{"formula": "monoclinic C6H12PtN8O2", "sg": "C2/c", "xc": "ML-HSE06", "electronic permittivity": 2.87}
{"formula": "rhombohedral AgPS3", "sg": "R-3", "xc": "ML-r2SCAN", "electronic permittivity": 6.32}
{"formula": "monoclinic LiBTe2", "sg": "P2_1", "xc": "ML-r2SCAN", "electronic permittivity": 6.67}
{"formula": "Cd2SO5", "sg": "Pm", "xc": "ML-r2SCAN", "electronic permittivity": 3.13}